These calculated values have been blurred a little, so none is exact

According to approximate HSE06, the Hf_Al-Si_Al pair in wurtzite AlN has a binding energy at E_F = the valence band's top of -0.69 eV.